orthorhombic lanthanum gallate (100) with a cubic xenon(110) overlayer / ML-r2SCAN+rVV10 (remark: this method failed a lab check) / work of separation (WoS): 0.23 J/m^2
TlInS2 (I4/mcm), Mg on In's site / ML-HSE (remark: further charges may be stable) / acceptor ionization energy (0/-1): 0.00 eV
copper vanadium oxide (Cu$_2$VO$_5$) (P2$_1$/c), H interstitial ($\mathrm{H_{i}}$), at the defect's most favorable μ limit / ML-r2SCAN+rVV10 with HSE06 band edges (remark: further charges may be stable) / ΔH$_f$ (E$_F$ = E$_{VBM}$ + E$_g$/2): 0.09 eV
ordered ZnTe$_{0.125}$Se$_{0.875}$ (F-43m) / ML-r2SCAN+rVV10 / G: 29.0 GPa